These calculated values have been blurred a little, so none is exact

With approximate HSE06, we obtain for interstitial N in wurtzite GaN (P63mc) a thermodynamic 0/-1 level above the valence band of 2.8 eV.